Estimated by a model fitted to DFT

At the ML-r²SCAN+rVV10 level, CeO2(110) (fluorite type) covered by CuPd(110) (remark: this method failed a lab check: a work of adhesion's change between two substrates) shows a reversible work per unit area to separate the interface into two free surfaces of 1.55 J m-2.
According to ML-r²SCAN+rVV10, P42/mnm MgF2(101) grown on Fm-3m Li3Sb(100) has a work per unit area to separate the interface into two free surfaces of 0.72 J m-2.